Machine-learning estimates, not calculations

Calculations on a tetragonal Ni2B(101)/hexagonal PdTe(10-10) junction with ML-predicted r2SCAN+rVV10 yield a work of separation per unit area of 2.2 J m-2.
Calculations on an AuCu3-type TmIn3(100)/orthorhombic VB(010) junction with ML-predicted r2SCAN+rVV10 yield a work of separation per unit area of 3.24 J m-2.
Calculations on a fcc Pt(100)/cubic InSb(100) junction with ML-predicted r2SCAN+rVV10 (remark: this method failed a lab check: work of separation) yield a work of separation per unit area of 3.28 J m-2.
With ML-predicted r2SCAN+rVV10, we obtain for a hexagonal Zr(10-10)/hcp Os(0001) junction a work of separation per unit area of 5.05 J m-2.
Calculations on a L12 Ni3Si(110)/orthorhombic SrCaSn(100) junction with ML-predicted r2SCAN+rVV10 (remark: this method failed a lab check: work of separation) yield a work of separation per unit area of 2.18 J m-2.
With ML-predicted r2SCAN+rVV10, we obtain for a chalcopyrite CuBS2(110)/tetragonal BAsO4(100) junction a work of separation per unit area of 0.32 J m-2.
With ML-predicted r2SCAN+rVV10, we obtain for Fd-3m ZrW2(100) on I-42m NiSi3P4(100) (remark: this method failed a lab check: work of separation) a work of separation per unit area of 4.46 J m-2.
With ML-predicted r2SCAN+rVV10, we obtain for a cubic SrHg(100)/bcc Li(100) junction a work of separation per unit area of 1.42 J m-2.
With ML-predicted r2SCAN+rVV10, we obtain for a trigonal TiSe2(0001)/cubic MgAu(110) junction a work of separation per unit area of 1.01 J m-2.
Calculations on a fcc Al(100)/orthorhombic Y3Ge5(010) junction with ML-predicted r2SCAN+rVV10 yield a work of separation per unit area of 1.67 J m-2.
With ML-predicted r2SCAN+rVV10, we obtain for a fcc Cu(111)/orthorhombic ThS2(001) junction (remark: this method failed a lab check: work of separation) a work of separation per unit area of 1.48 J m-2.
Calculations on a SiC(110) (F-43m)/tetragonal Sr4P2O(101) junction with ML-predicted r2SCAN+rVV10 yield a work of separation per unit area of 1.21 J m-2.
Calculations on a proustite Ag3AsS3(11-20)/cubic Ge(100) junction with ML-predicted r2SCAN+rVV10 yield a work of separation per unit area of 1.14 J m-2.
With ML-predicted r2SCAN+rVV10, we obtain for F-43m InAs(100) on Fm-3m Cs2GeF6(110) a work of separation per unit area of 0.3 J m-2.
With ML-predicted r2SCAN+rVV10, we obtain for Pm-3m PrB6(111) on Fm-3m Ag(111) a work of separation per unit area of 1.59 J m-2.
With ML-predicted r2SCAN+rVV10, we obtain for a hcp Tl(0001)/orthorhombic Pd3S(001) junction a work of separation per unit area of 2.12 J m-2.
Calculations on an orthorhombic YGe(111)/tetragonal ZrH2(101) junction with ML-predicted r2SCAN+rVV10 yield a work of separation per unit area of 1.79 J m-2.
With ML-predicted r2SCAN+rVV10, we obtain for a B27-TiB(001)/hcp Lu(0001) junction a work of separation per unit area of 4.13 J m-2.
Calculations on a rutile RuO2(100)/monoclinic PbTi3O7(100) junction with ML-predicted r2SCAN+rVV10 (remark: this method failed a lab check: work of separation) yield a work of separation per unit area of 0.51 J m-2.
With ML-predicted r2SCAN+rVV10, we obtain for a tetragonal TaAs(103)/rhombohedral PdCoO2(01-15) junction a work of separation per unit area of 2.34 J m-2.
Calculations on a TiSi2(010) (Cmcm)/tetragonal Ba2HfS4(001) junction with ML-predicted r2SCAN+rVV10 (remark: this method failed a lab check: work of separation) yield a work of separation per unit area of 1.13 J m-2.
Calculations on La(111) on a rock salt-structured VN(001) substrate with ML-predicted r2SCAN+rVV10 (remark: this method has passed no lab check, and failed one on pairs that react) yield an interface separation energy of 2.16 J m-2.
Calculations on Pmmn RuB2(110) on I4/mmm Bi2O2Se(112) with ML-predicted r2SCAN+rVV10 (remark: this method failed a lab check: work of separation) yield a work of separation per unit area of 1.18 J m-2.
With ML-predicted r2SCAN+rVV10, we obtain for Cmcm SrSn(010) on Fd-3m LiGa(111) a work of separation per unit area of 0.82 J m-2.
Calculations on a hexagonal LaCu2(0001)/orthorhombic IrSi(011) junction with ML-predicted r2SCAN+rVV10 yield a work of separation per unit area of 2.83 J m-2.
Calculations on a rhombohedral TlBiTe2(10-14)/half-Heusler YNiSb(100) junction with ML-predicted r2SCAN+rVV10 yield a work of separation per unit area of 1.59 J m-2.
With ML-predicted r2SCAN+rVV10, we obtain for a cubic Pd16S7(110)/hexagonal LiO(11-20) junction (remark: this method failed a lab check: work of separation) a work of separation per unit area of 1.34 J m-2.
Calculations on a tetragonal CuAu(101)/rhombohedral SbI3(0001) junction with ML-predicted r2SCAN+rVV10 (remark: this method failed a lab check: work of separation) yield a work of separation per unit area of 0.59 J m-2.
Calculations on Pm-3m Sc3InN(100) on Im-3m Ta(100) with ML-predicted r2SCAN+rVV10 yield a work of separation per unit area of 2.9 J m-2.
Calculations on a trigonal Ni2In3(01-11)/tetragonal WSi2(101) junction with ML-predicted r2SCAN+rVV10 yield a work of separation per unit area of 2.13 J m-2.
With ML-predicted r2SCAN+rVV10, we obtain for a cubic Mg2Sn(111)/wurtzite-derived Zn2PN3(100) junction a work of separation per unit area of 1.11 J m-2.
With ML-predicted r2SCAN+rVV10, we obtain for a tetragonal TiAlN2(001) [rock salt (100)]/tetragonal Rb2CaH4(001) junction (remark: this method failed a lab check: work of separation) a work of separation per unit area of 0.56 J m-2.